| formula | symmetry | case | theory | remark | result |
|---|---|---|---|---|---|
| In4C2SeS | I-4 | Se vacancy | ML-DD-RSH-CAM | further charges may be stable | charge-state transition level (1+/0) referenced to the VBM 1.0 eV |
| R-3c Ti2O3(01-12) on I4/mcm W5Si3(110) | - | - | ML-r2SCAN+rVV10 | this method failed a lab check | work of separation W_sep 2.4 J m⁻² |
| Zn in Ta at 850 K | - | - | ML-r2SCAN meta-GGA | - | grain boundary segregation free energy -0.8 eV |
| F12 K2 Sc1 Zn3 | No. 166 | - | ML-r2SCAN meta-GGA | - | estimated band gap 0.0 eV |
| P-6m2 NbN(10-10) on Fm-3m TbN(100) | - | - | ML-r2SCAN+rVV10 with HSE06 band edges | this method failed a lab check; 4f levels left out | n-SBH 0.5 eV |
| Ba12 Mo2 O36 Zr9 | No. 139 | Mo vacancy | ML-r2SCAN with HSE06 band edges | further charges may be stable | charge-state transition level (1+/0) referenced to the VBM 1.2 eV |
| SiMgOx glass (Si:Mg = 93:7) | - | - | an ML model of a learned potential | - | volumetric mass density 2.2 g/cm3 |
| Cr1 K1 Na2 O4 | No. 121 | - | ML-r2SCAN+U, with HSE06's ε∞ | - | static εr 7 |
| Al2 Y1 Zn1 | No. 123 | - | ML-r2SCAN, quasi-harmonic to first order | - | r2SCAN-calculated average linear thermal expansivity at room temperature 14 10⁻⁶/K |
| rhombohedral B13C2(01-12)/monoclinic Ag2SiS3(001) Schottky contact | - | - | ML-r2SCAN+rVV10 with HSE06 band edges | this method failed a lab check | n-SBH 1.1 eV |
| As1 Ba1 Fr3 Se7 Te1 | No. 14 | - | ML-r2SCAN+rVV10 | - | shear modulus 8 GPa |
| YPt in contact with a-SiO2 | - | - | ML-r2SCAN meta-GGA | a learned potential made the glass | unrelaxed W_sep 1.8 J m⁻² |
| Al2 O5 Si1 | No. 9 | - | ML-DD-r2SCANH with spin-orbit coupling | - | estimated band gap 9.7 eV |
| O9 Ra3 Te2 | No. 194 | 300 K | ML-r2SCAN meta-GGA | - | phonon thermal conductivity of the isotopically pure crystal 2.0 W m⁻¹ K⁻¹ |
| Hf1 Sb1 Ta2 | No. 63 | (001)-oriented surface | an ML model of the study of adsorption in HSE06+D4 (starting from r2SCAN's structures) | - | CO adsorption energy (HSE06+D4) -3.3 eV |
| Ag1 Al1 Cd1 Te3 | No. 8 | Ge-for-Al substitution | ML-r2SCAN+rVV10 with HSE06 band edges | further charges may be stable | charge-state transition level (0/1−) referenced to the VBM 0.7 eV |
| La-Zr-Hf-O-N glass (cation ratio La:Zr:Hf = 65:24:11, N/(N+O) = 0.05) | - | - | ML-r2SCAN+rVV10 | a learned potential made the glass | energy of formation -3.6 eV atom⁻¹ |
| N2H4·H2O | No. 152 | - | ML-HSE06 hybrid DFT | - | estimated band gap 6.2 eV |
| amorphous Sn51Ti32Ca17 oxide | - | - | ML-r2SCAN meta-GGA | a learned potential made the glass | static relative permittivity 17 |
| Li5 O8 Si1 V1 Zn1 | No. 111 | - | ML-r2SCAN meta-GGA | - | bulk modulus B0 86 GPa |
| Ag1 Cd1 Ga1 Te3 | No. 8 | - | ML-r2SCAN meta-GGA | - | electronic contribution to the dielectric constant from r2SCAN 10 |
| C8H18I4Si2 | No. 2 | - | ML-r2SCAN+rVV10 | - | shear modulus 4.3 GPa |
| Si-Te-B-O-N glass (cation ratio Si:Te:B = 56:36:8, N/(N+O) = 0.2) | - | - | ML-r2SCAN meta-GGA | a learned potential made the glass | static relative permittivity 9 |
| Ac1 Nb3 Pt1 | No. 107 | - | ML-r2SCAN meta-GGA | - | estimated band gap 0.0 eV |
| Sr(BF4)2 | P-4n2 | - | ML-r2SCAN meta-GGA | - | average electron effective mass 0.7 m₀ |
| Ge–As–Te–Se glass (26 at.% Ge, 31 at.% As, 23 at.% Te and 20 at.% Se) | - | - | ML-r2SCAN+D3 | a learned potential made the glass | estimated electronic band gap ignoring tail states 1.2 eV |
| Bi1 In2 Sn1 Ti2 Y2 | No. 63 | - | ML-HSE06 hybrid DFT | - | estimated band gap 0.0 eV |
| Mg3 P3 Y1 | No. 162 | - | ML-r2SCAN+rVV10 | without LO-TO splitting | highest-frequency Γ mode without LO–TO splitting 375 1/cm |
| Nb1 O3 Si1 | No. 15 | (22-1)-oriented surface | ML-r2SCAN+U | - | IP 4.6 eV |
| gadolinium copper oxide | No. 64 | (111)-oriented surface, from the bulk band edges | ML-r2SCAN meta-GGA | - | IP 5.2 eV |
| In0.625Ga0.375As0.6875P0.3125/AlxGa1−xAs (x = 0.4375) grown on Al0.6875Ga0.3125P(001) | - | - | ML-HSE06 + SOC | this method failed a lab check | conduction band offset ΔEc (positive if lower in the first layer) 0.4 eV |
| LiCaSb | Pnma | (210) surface | ML-r2SCAN meta-GGA | - | IP 4.3 eV |